formula	space group	case	method	remark	result
ordered Mg0.8Cd0.2S	I-4	(102)-oriented surface, from the bulk band edges	ML-HSE06	-	ionization energy 7.14 eV
film of titanium nitride (001) on tungsten trioxide (010) (monoclinic tungsten trioxide structure)	-	-	ML-r2SCAN+rVV10	this method failed a lab check	work of separation 1.32 J/m²
N impurity in Rh at T = 550 K	-	-	ML-r2SCAN	-	free energy of segregation to grain boundaries -0.91 eV
Ca2 Ga3 Pd1	P6_3/mmc	-	ML-r2SCAN	-	bulk modulus 71 GPa
K1 S3 Tm1 Zn1	Cmcm	-	ML-HSE06	4f levels left out	predicted band gap 3.70 eV
Ge24As31B29Te16 glass (at.%)	-	-	ML-r2SCAN+rVV10	a learned potential made the glass	density 4.90 g/cm³
cobalt disilicide (110)–ML tin monoxide interface	-	-	ML-r2SCAN+rVV10 with HSE06 band edges	this method failed a lab check	electron barrier 1.59 eV
glassy W52Ti48 (at.%)	-	-	ML-r2SCAN	a learned potential made the glass; the modulus is about 15% above a fully relaxed glass's	Young's modulus 135 GPa
Al1 O8 Ti3	P-4m2	-	ML-r2SCAN+U	-	formation energy -3.06 eV per atom
Nd5V16Cu6SiTe7	C2/m	-	ML-HSE06+D3	-	formation energy -0.53 eV per atom
Li4 P4 Si1 Sr2	Cc	(010)-oriented surface	ML-r2SCAN	-	ionization energy 3.25 eV
Cr3 Mn1 S6	R3	migration of the sulfur interstitial, path: the easiest	ML-r2SCAN on a learned potential's paths	-	migration barrier 0.49 eV
Ag2 Ni1 O4 Si1	Pmn2_1	neutral oxygen vacancy (V_O), under oxygen-rich conditions	ML-r2SCAN	-	formation energy 3.45 eV
amorphous SiO2/HfO2 interface modified by an oxide layer of 50 at.% Gd and 50 at.% W on a cation basis	-	-	ML-r2SCAN	a learned potential made the glass; this method failed a lab check; the HfO2 is largely crystalline	threshold shift -0.251 V
Ge8Sb17Te75 glass (at.%)	-	-	ML-r2SCAN with HSE06's shift	a learned potential made the glass; this method failed a lab check	predicted Tauc gap 0.53 eV
Al3 Ca1 In1 N1	P1	(101)-oriented surface	ML-r2SCAN	-	surface energy 0.81 J/m²
Nb4 Ru5 Zr1	P4/mmm	-	ML-r2SCAN	-	plasma frequency 4.56 eV
amorphous La42Au32Ta18Sr8 oxynitride with 20% N	-	-	ML-r2SCAN	a learned potential made the glass	static dielectric constant 20.9
Ga2 La6 Ni1	C2/m	-	ML-r2SCAN	-	predicted band gap 0.00 eV
Au3 Sc4	I-43d	-	ML-r2SCAN	-	predicted band gap 0.00 eV
Ge2 Pd1 Sc1 Zn1	I-4m2	-	ML-r2SCAN	-	plasma frequency 4.19 eV
Co1 Fe3 S4	P-42m	neutral cobalt vacancy (V_Co), under cobalt-rich conditions	ML-r2SCAN+rVV10	-	formation energy 1.21 eV
chalcopyrite MgGeAs2	-	carbon at the arsenic position (C_As), in the growth limit that most favours this defect	ML-r2SCAN with HSE06 band edges	further charges may be stable	formation energy with Fermi level in mid gap 2.36 eV
Ni	Fm-3m	isolated Pt impurity	ML-r2SCAN	-	heat of solution from its element -0.13 eV